Surrogate-model predictions

P63/mmc WB2(0001) on F-43m BeTe(111)A; ML-r²SCAN+rVV10 (remark: this method failed a lab check: work of separation); work of separation 2.4 J/m^2
γ-Sr2GeSe4(010)/cubic Rb2PbCl6(110) stack; ML-r²SCAN+rVV10; work of separation 0.8 J/m^2
fcc Al(100)/rhombohedral NaTmS2(10-14) stack; ML-r²SCAN+rVV10 (remark: this method failed a lab check: work of separation); work of separation 0.9 J/m^2
β-Ta2N(11-2-1)/tetragonal Cu2ZnSiTe4(110) stack; ML-r²SCAN+rVV10 (remark: this method failed a lab check: work of separation); work of separation 1.7 J/m^2
hexagonal NbAu2(10-10)/cubic Ba3SnO(110) stack; ML-r²SCAN+rVV10; work of separation 1.7 J/m^2
fcc Rh(100)/hexagonal Hf5Ge3(10-11) stack; ML-r²SCAN+rVV10; work of separation 5.1 J/m^2
orthorhombic W2C(101)/tetragonal HfO2(101) stack; ML-r²SCAN+rVV10 (remark: this method failed a lab check: work of separation); work of separation 2.2 J/m^2
orthorhombic InGaN2(010) [wurtzite (10-10)]/trigonal ZrS2(0001) stack; ML-r²SCAN+rVV10; work of separation 0.6 J/m^2
tetragonal MoSi2(110)/orthorhombic BaGeO3(001) stack; ML-r²SCAN+rVV10 (remark: this method failed a lab check: work of separation); work of separation 0.9 J/m^2
P-3m1 Ta2C(0001) on Pm-3m ScPd3(100); ML-r²SCAN+rVV10; work of separation 5 J/m^2
cubic GaP(111)A/cubic Li2S(111) stack; ML-r²SCAN+rVV10; work of separation 0.9 J/m^2
Fm-3m SrF2(110) on P-1 Ca2V2O7(001); ML-r²SCAN+rVV10; work of separation 0.7 J/m^2
hexagonal Nd(0001)/monoclinic LaVO4(001) stack; ML-r²SCAN+rVV10 (remark: this method failed a lab check: work of separation); work of separation 1.7 J/m^2
Zn(0001)/polar orthorhombic hafnia-structured ZrO2(100) interface; ML-r²SCAN+rVV10 (remark: this method failed a lab check: a work of adhesion's change between two substrates); work of separation 0.6 J/m^2
orthorhombic NiSi(111)/hexagonal VB2(10-12) stack; ML-r²SCAN+rVV10; work of separation 4.4 J/m^2
cubic La(100)/cubic ZrO2(110) stack; ML-r²SCAN+rVV10 (remark: this method failed a lab check: work of separation); work of separation 1.7 J/m^2
rutile IrO2(110)/cubic TaC(100) stack; ML-r²SCAN+rVV10; work of separation 2.9 J/m^2
orthorhombic TiSi(210)/tetragonal Nb4N5(001) stack; ML-r²SCAN+rVV10; work of separation 1.9 J/m^2
D03 Fe3Si(110)/orthorhombic YGe3(010) stack; ML-r²SCAN+rVV10; work of separation 3.2 J/m^2
orthorhombic BiF3(010)/cubic ScN(100) stack; ML-r²SCAN+rVV10; work of separation 0.8 J/m^2
monoclinic NbAs2(001)/chalcopyrite AgGaTe2(101) stack; ML-r²SCAN+rVV10 (remark: this method failed a lab check: work of separation); work of separation 1.5 J/m^2
Pd(111)/N-ended Ti3AlN(111) interface; ML-r²SCAN+rVV10 (remark: this method has passed no lab check, and failed one on pairs that react); work of separation 3.7 J/m^2
hexagonal YGa2(11-20)/B2 HoRh(111) stack; ML-r²SCAN+rVV10; work of separation 3 J/m^2
Ba(110)/W2C(111) interface; ML-r²SCAN+rVV10 (remark: this method has passed no lab check, and failed one on pairs that react); work of separation 2 J/m^2
tetragonal PdHg(101)/orthorhombic Rb2Se3(110) stack; ML-r²SCAN+rVV10 (remark: this method failed a lab check: work of separation); work of separation 0.6 J/m^2
CsCl-type ThTe(111)/hexagonal Pd2Si(0001) stack; ML-r²SCAN+rVV10; work of separation 3 J/m^2
TaN(10-10) (P-6m2)/C15 YPt2(100) stack; ML-r²SCAN+rVV10; work of separation 2.3 J/m^2
β′-NbRu(101)/rhombohedral KLaTe2(0001) stack; ML-r²SCAN+rVV10 (remark: this method failed a lab check: work of separation); work of separation 0.3 J/m^2
trigonal TiTe2(0001)/tetragonal Ta2Ni(211) stack; ML-r²SCAN+rVV10; work of separation 1.9 J/m^2
cubic YIr2(111)/cubic HfW2(111) stack; ML-r²SCAN+rVV10; work of separation 6.4 J/m^2
cubic CsPbF3(110)/rhombohedral AlF3(10-14) stack; ML-r²SCAN+rVV10; work of separation 1.3 J/m^2
pyrite-type CuS2(100)/bcc Cr(100) stack; ML-r²SCAN+rVV10; work of separation 4.3 J/m^2